These calculated values have been blurred a little, so none is exact

At the approximate HSE06 level, a defect pair of scandium substituting for hafnium and nitrogen substituting for oxygen in HfO<sub>2</sub> in Pca2<sub>1</sub> (remark: the host may rearrange around N_O–Sc_Hf(+4); N_O–Sc_Hf(+4) may not be converged) shows a transition level (4+/3+) above E<sub>v</sub> of 0.65 eV.